Machine-learning estimates, not calculations

Calculations on a defect pair of a H interstitial and a K interstitial (H_i–K_i) in monoclinic HfO2 in P2_1/c with ML-estimated HSE06 yield a pairing energy (H_i^{-} + K_i^{+} -> (H_i-K_i)^{0}, positive if bound) of 0.54 eV.